Machine-learning estimates, not calculations

Within surrogate r2SCAN+rVV10, a film of trigonal La₂O₂S(0001) on rhombohedral RbNdO₂(0001) is found to have a W_sep of 0.29 J m-2.
CuAu(101)/MgSiN₂(100) was studied in surrogate r2SCAN+rVV10 (remark: this method failed its lab check), where its W_sep equals 1.62 J m-2.
Ta(110)/TeO₂(101) was studied in surrogate r2SCAN+rVV10 (remark: this method failed a lab check: a work of adhesion's change between two substrates), where its W_sep equals 3.65 J m-2.
a film of tetragonal ZrO₂(100) on cubic TiPtGe(110) was studied in surrogate r2SCAN+rVV10, where its W_sep equals 2.07 J m-2.
Fd-3m PrPt2(100) on P4/mmm MnPt(001) was studied in surrogate r2SCAN+rVV10, where its W_sep equals 3.68 J m-2.
a film of cubic LaPb₃(110) on cubic LaPt₂(111) was studied in surrogate r2SCAN+rVV10, where its W_sep equals 2.22 J m-2.
Within surrogate r2SCAN+rVV10, a film of cubic HfMo₂(110) on cubic ScAs(100) is found to have a W_sep of 2.57 J m-2.
Within surrogate r2SCAN+rVV10, a film of cubic Cu(110) on hexagonal LaCu₂(101̄0) is found to have a W_sep of 3 J m-2.
a film of orthorhombic Y₄C₅(010) on tetragonal La₂BiO₂(101) was studied in surrogate r2SCAN+rVV10, where its W_sep equals 1.6 J m-2.
a film of rhombohedral Fe₂O₃(0001) on trigonal CaI₂(0001) was studied in surrogate r2SCAN+rVV10, where its W_sep equals 0.31 J m-2.
a film of orthorhombic ScGe(111) on TiO₂(110) [P4₂/mnm] was studied in surrogate r2SCAN+rVV10 (remark: this method failed a lab check: work of separation), where its W_sep equals 1.38 J m-2.
Within surrogate r2SCAN+rVV10, P6/mmm ThIr5(11-21) on Im-3m Cs(110) is found to have a W_sep of 1.29 J m-2.
a film of hexagonal BeO(112̄0) on cubic YNiBi(110) was studied in surrogate r2SCAN+rVV10, where its W_sep equals 0.69 J m-2.
a film of cubic Ir(110) on trigonal Pr₂O₃(0001) was studied in surrogate r2SCAN+rVV10 (remark: this method failed a lab check: work of separation), where its W_sep equals 2.08 J m-2.
a film of hexagonal Tb(0001) on cubic Li₂Te(111) was studied in surrogate r2SCAN+rVV10 (remark: this method failed a lab check: work of separation), where its W_sep equals 1.01 J m-2.
a film of tetragonal Zr₂Si(101) on monoclinic Ni₃Sn₄(100) was studied in surrogate r2SCAN+rVV10, where its W_sep equals 3.28 J m-2.